ML-hybrid DFT (HSE06) predicts that SrMg₂O₃ [P1̄, #2] has a birefringence magnitude of 0.026.

ML-hybrid DFT (HSE06) gives C2H6Li4NaO4P [C2/c] a birefringence magnitude of 0.021.

ML-PBEsol+U gives Sr₃ZnIrO₆ [C2/c, #15] a birefringence magnitude of 0.359.

ML-hybrid DFT (HSE06) gives Sr₅(AsO₄)₃H [P6₃/m, #176] a birefringence magnitude of 0.005.

ML-hybrid DFT (HSE06) gives MgRh₂SnO₆ [R3, #146] a birefringence magnitude of 0.052.

ML-DFT (r2SCAN) predicts that La₈Ge₃Te₃O₁₅ [Pbcm, #57] has a birefringence magnitude of 0.061.

ML-hybrid DFT (HSE06) predicts that MnV₃Cr₄O₁₂ [C222₁, #20] has a birefringence magnitude of 0.096.

ML-DFT (r2SCAN) gives SrCa2Te3 [Immm] a birefringence magnitude of 0.004.

ML-r²SCAN+U+rVV10 and HSE06 gives Mn₃WSe₄ [P4̄3m, #215] a birefringence magnitude of 0.002.

ML-hybrid DFT (HSE06) predicts that InB₂O₄F [P3₂, #145] has a birefringence magnitude of 0.034.

ML-hybrid DFT (HSE06) predicts that Sr₃AsP₂ [P6̄2m, #189] has a birefringence magnitude of 0.543.

ML-DFT (r2SCAN) predicts that Hg2SiO4 [Fddd] has a birefringence magnitude of 0.252.

ML-r²SCAN, of the electrons alone, at long wavelengths predicts that SrSn₄Se₆ [P1, #1] has a birefringence magnitude of 0.449.

ML-hybrid DFT (HSE06) gives SbBO₄ [I4̄, #82] a birefringence magnitude of 0.016.

ML-hybrid DFT (HSE06) gives Ba₃SnO₄ [P2₁/c, #14] a birefringence magnitude of 0.046.

ML-r²SCAN, of the electrons alone, at long wavelengths gives KGe₂N₃ [P1̄, #2] a birefringence magnitude of 0.143.

ML-r²SCAN and r²SCAN+rVV10 predicts that As₂Se₃O₁₁ [P1̄, #2] has a birefringence magnitude of 0.227.

ML-DFT (r2SCAN) predicts that K₂HfGe₃O₉ [P6₃/m, #176] has a birefringence magnitude of 0.028.

ML-r²SCAN, of the electrons alone, at long wavelengths gives MnGa4Ag2SnS10 [P1] a birefringence magnitude of 0.037.

ML-r²SCAN and HSE06 gives CaAg(CO₃)₂ [C2/c, #15] a birefringence magnitude of 0.919.

ML-hybrid DFT (HSE06) gives Na₂As₂S₆ [P2₁/m, #11] a birefringence magnitude of 0.401.

ML-r²SCAN and r²SCAN+rVV10 gives Rb2ZnSnTeS3 [Cm] a birefringence magnitude of 0.362.

ML-hybrid DFT (HSE06) gives PdF₂ (palladium(II) fluoride) [P4₂/mnm, #136] a birefringence magnitude of 0.033.

ML-hybrid DFT (HSE06) gives K₂NaInF₆ [Fm3̄m, #225] a birefringence magnitude of 0.000.